Neural-network predictions for known or invented materials (not simulated directly).

At the ML-HSE06 level, Mn2ZnGeSe4 (Pmn21) shows a predicted band gap of 1.74 eV.